Q: What does ML-r²SCAN give for Sn3SiO8 (Immm)?
A: The highest polar LO phonon frequency is 819 cm⁻¹.

Q: What does ML-r²SCAN+U and HSE06 give for MnCrO(PO$_4$) (C2/c, No. 15)?
A: The highest polar LO phonon frequency is 1146 cm⁻¹.

Task: estimate the ML-r²SCAN+rVV10 and r²SCAN result for ZnInTlTeS$_3$ (P1, No. 1).
Answer: highest polar LO phonon frequency 337 cm⁻¹

Q: What does ML-r²SCAN give for SrSeO$_3$ (P2$_1$/m, No. 11)?
A: The highest polar LO phonon frequency is 843 cm⁻¹.

Task: estimate the ML-r²SCAN and r²SCAN+rVV10 result for Tl2Ga2Se9 (I212121).
Answer: highest polar LO phonon frequency 280 cm⁻¹

Q: What does ML-r²SCAN give for C$_{14}$H$_{14}$Sn (P$\bar{1}$, No. 2)?
A: The highest polar LO phonon frequency is 3271 cm⁻¹.

Task: estimate the ML-r²SCAN+U and HSE06 result for Cu$_3$FeRh$_4$O$_9$ (P$\bar{6}$m2, No. 187).
Answer: highest polar LO phonon frequency 716 cm⁻¹

Q: What does ML-r²SCAN give for Ca$_2$LaYGa$_2$O$_8$ (P2$_1$/m, No. 11)?
A: The highest polar LO phonon frequency is 757 cm⁻¹.